{"formula": "cesium rubidium bromide CsRbBr2", "sg": "P4/mmm, no. 123", "xc": "ML-r2SCAN+rVV10", "vibrational free energy (600 K) [meV/atom]": -292}
{"formula": "CsGdCdSe3", "sg": "Cmcm", "xc": "ML-r2SCAN+rVV10", "vibrational free energy (600 K) [meV/atom]": -228}